# Approximate values from a learned model (not calculations)

Compound & Theory & Remark & Work of separation [J/m²] \\
\hline
Al$_3$Sc(111)/HfO$_2$(101) (tetragonal zirconia type) & ML-r2SCAN+rVV10 & this method failed a lab check & 1.17 \\
Pd(001)/molybdenum disilicide-type MoSi$_2$(001) & ML-r2SCAN+rVV10 & this method failed a lab check & 4.74 \\
NiAl(110) on OsO2(110) (rutile structure) & ML-r2SCAN+rVV10 & this method failed a lab check & 2.54 \\
Au(111) on Ti-ended Ti2SC(0001) (211 MAX structure) & ML-r2SCAN+rVV10 & this method failed a lab check & 4.22 \\
CuAu(101)/Ti-ended 211 MAX-type Ti$_2$AlN(0001) & ML-r2SCAN+rVV10 & this method failed a lab check & 4.30 \\
Sb(0001)/berlinite-type GaPO$_4$(01$\bar{1}$2) & ML-r2SCAN+rVV10 & this method failed a lab check & 0.29 \\
CuAu(101) on LaGaO3(120) (orthorhombic perovskite structure) & ML-r2SCAN+rVV10 & this method failed a lab check & 1.00 \\
Al(001)/In$_2$O$_3$(110) (bixbyite type) & ML-r2SCAN+rVV10 & this method failed a lab check & 1.81 \\
Rh(111)/anti-anatase-type Mo$_2$N(001) & ML-r2SCAN+rVV10 & this method failed a lab check & 4.17 \\
NiAl(110)/CuAl2-type Ni$_2$B(112) & ML-r2SCAN+rVV10 & this method failed a lab check & 3.72 \\
AgMg(110)/fluorite-type SrF$_2$(110) & ML-r2SCAN+rVV10 & this method failed a lab check & 0.63 \\
Pd(111)/TaN-ended ε-Fe2N-type Ta$_2$N($\bar{1}$2$\bar{1}$1) & ML-r2SCAN+rVV10 & this method failed a lab check & 4.59 \\